Estimates for ideal, clean interfaces

compound & functional & remark & work of separation [J/m²] \\
\hline
tetragonal TiAlN$_2$(001) [rock salt (100)]/orthorhombic ZrSi(010) & ML-estimated r²SCAN+rVV10 & - & 1.99 \\
orthorhombic Ag$_3$Sn(021)/cubic Co$_2$MnSi(211) & ML-estimated r²SCAN+rVV10 & - & 2.54 \\
C2/m TaSb2(20-1) on P4/mmm MnIr(110) & ML-estimated r²SCAN+rVV10 & - & 2.79 \\
hexagonal TiB$_2$(10$\bar{1}$2)/fcc Co(111) & ML-estimated r²SCAN+rVV10 & - & 4.32 \\
tetragonal Hf$_3$Te$_2$(001)/tetragonal SrWO$_4$(001) & ML-estimated r²SCAN+rVV10 & this method failed a lab check: work of separation & 0.42 \\
hexagonal Re(0001)/cubic NaCl(100) & ML-estimated r²SCAN+rVV10 & this method failed a lab check: work of separation & 0.37 \\
L21 Co$_2$FeAl(110)/body-centered tetragonal In(001) & ML-estimated r²SCAN+rVV10 & - & 2.09 \\
interface between La(111) and B-terminated HfB$_2$(0001) (aluminium diboride structure) & ML-estimated r²SCAN+rVV10 & this method has passed no lab check, and failed one on pairs that react & 4.67 \\
interface between Ni(001) and Ti-terminated Ti$_3$SiC$_2$(0001) (312 MAX structure) & ML-estimated r²SCAN+rVV10 & this method has passed no lab check, and failed one on pairs that react & 5.32 \\
tetragonal MnAl(001)/hexagonal ScTe(10$\bar{1}$1) & ML-estimated r²SCAN+rVV10 & - & 2.12 \\
tetragonal V$_8$N(100)/fcc Ag(111) & ML-estimated r²SCAN+rVV10 & - & 3.08 \\
fcc Th(111)/cubic Li$_2$AgSb(110) & ML-estimated r²SCAN+rVV10 & this method failed a lab check: work of separation & 1.63 \\
P63/mmc Co(10-10) on Pm-3m TmIn3(100) & ML-estimated r²SCAN+rVV10 & - & 2.74 \\
Pnma Sr2Ge(100) on Fm-3m BaTe(100) & ML-estimated r²SCAN+rVV10 & - & 0.72 \\
cubic TiRu(110)/cubic V$_3$Si(110) & ML-estimated r²SCAN+rVV10 & - & 4.53 \\
cubic HoTl(100)/fcc Au(111) & ML-estimated r²SCAN+rVV10 & - & 3.2 \\
Im-3m Cr(100) on Fm-3m Ni(100) & ML-estimated r²SCAN+rVV10 & - & 4.09 \\
tetragonal Sn(110)/hexagonal Li$_3$P(0001) & ML-estimated r²SCAN+rVV10 & this method failed a lab check: work of separation & 0.73 \\
rhombohedral Ni$_3$S$_2$(01$\bar{1}$2)/orthorhombic P(010) & ML-estimated r²SCAN+rVV10 & this method failed a lab check: work of separation & 2 \\
interface between Al(001) and NiSi(011) (MnP structure) & ML-estimated r²SCAN+rVV10 & this method has passed no lab check, and failed one on pairs that react & 2.44 \\
hexagonal NbN(10$\bar{1}$0)/tetragonal W$_2$B(101) & ML-estimated r²SCAN+rVV10 & - & 3.63 \\
hexagonal LaCu$_2$(0001)/rhombohedral MgPSe$_3$(0001) & ML-estimated r²SCAN+rVV10 & this method failed a lab check: work of separation & 1.92 \\
tetragonal Ta$_3$B$_2$(111)/tetragonal CuAu(110) & ML-estimated r²SCAN+rVV10 & - & 3.73 \\
TaN(10$\bar{1}$1) [P$\bar{6}$m2]/D0a TaNi$_3$(010) & ML-estimated r²SCAN+rVV10 & - & 4.7 \\